1. Y2PO5 (Pnma), (210) surface: ML-DFT-r2SCAN surface energy 0.79 J/m²
2. hexagonal Cs4K2SbAs(0001) (P-6m2, #187): ML-r²SCAN+rVV10 surface energy 0.20 J/m²
3. Al16O23 (C2), (10-1) surface: ML-DFT-r2SCAN surface energy 1.62 J/m²
4. monoclinic Rh4GeAl3(111) (Pm, #6): ML-DFT-r2SCAN surface energy 1.81 J/m²
5. Zr15YN16 (P-3m1), (01-11) surface: ML-DFT-r2SCAN surface energy 1.93 J/m²
6. BiSn5Se6 (C2/m), (101) surface: ML-r²SCAN+rVV10 surface energy 0.29 J/m²
7. triclinic La7ZrTa4N16(001) (P-1, #2): ML-DFT-r2SCAN surface energy 1.06 J/m²
8. orthorhombic NiZnN(110) (Cmcm, #63): ML-r²SCAN+rVV10 surface energy 1.18 J/m²
9. orthorhombic FeZr3(015) (Immm, #71): ML-DFT-r2SCAN surface energy 1.80 J/m²
10. hexagonal Ta6WN7(11-22) (P-6, #174): ML-DFT-r2SCAN surface energy 2.88 J/m²
11. tetragonal MnPt4Al3(107) (I4/mmm, #139): ML-DFT-r2SCAN surface energy 1.51 J/m²
12. monoclinic TiNbGa2RhAu(110) (C2/m, #12): ML-DFT-r2SCAN surface energy 1.71 J/m²
13. triclinic Y6RuTe10(001) (P-1, #2): ML-r²SCAN+rVV10 surface energy 0.48 J/m²
14. orthorhombic CdZn2Se3(021) (Cmc2_1, #36): ML-DFT-r2SCAN surface energy 0.38 J/m²
15. tetragonal ZnCdTe2(112) (P-4m2, #115): ML-r²SCAN+rVV10 surface energy 0.40 J/m²
16. hexagonal Au2NC(10-10) (P6_3/mmc, #194): ML-DFT-PBEsol surface energy 0.46 J/m²
17. monoclinic Zn16ZrTi7O32(310) (C2/m, #12): ML-DFT-r2SCAN surface energy 1.09 J/m²
18. hexagonal Lu2C(20-21) (P6_3mc, #186): ML-DFT-PBEsol surface energy 1.41 J/m²
19. W2Ga4Ge (P4/mbm), (311) surface: ML-r²SCAN+rVV10 surface energy 1.50 J/m²
20. tetragonal La2ZnGa10(103) (I4/mmm, #139): ML-DFT-r2SCAN surface energy 0.72 J/m²
21. cubic Rh2AgSn(331) (Fm-3m, #225): ML-DFT-r2SCAN surface energy 1.64 J/m²
22. tetragonal Ta2Fe4AlSi(101) (P4/mmm, #123): ML-DFT-r2SCAN surface energy 2.90 J/m²
23. cubic In3Tl3Bi4(111) (I-43d, #220): ML-DFT-r2SCAN surface energy 0.31 J/m²
24. cubic HfZr3As4(110) (Pm-3m, #221): ML-DFT-r2SCAN surface energy 1.17 J/m²
25. monoclinic Pt2VSn(100) (C2/m, #12): ML-DFT-r2SCAN surface energy 1.21 J/m²
26. triclinic BiAu3(PO2)4(PO3)16(100) (P-1, #2): ML-r²SCAN+rVV10 surface energy 0.28 J/m²
27. tetragonal SrZn3S4(100) (I-42m, #121): ML-r²SCAN+rVV10 surface energy 0.56 J/m²
28. rhombohedral LiAuGe2Cl6(01-12) (R-3, #148): ML-DFT-r2SCAN surface energy 0.05 J/m²
29. hexagonal GdCoZn(11-21) (P-62m, #189): ML-DFT-r2SCAN surface energy 1.23 J/m²
30. orthorhombic AgTiVO5(100) (Pna2_1, #33): ML-r²SCAN+rVV10 surface energy 0.79 J/m²
31. cubic In5Se8(100) (F-43m, #216): ML-r²SCAN+rVV10 surface energy 0.27 J/m²
32. orthorhombic Cr4InAs3(010) (Imm2, #44): ML-DFT-r2SCAN surface energy 0.92 J/m²